Surrogate-model predictions

- Al2O3 [No. 167], silver–vacancy pair moving on the aluminum sublattice, corundum, net charge -5: ML-estimated r2SCAN migration barrier 2.34 eV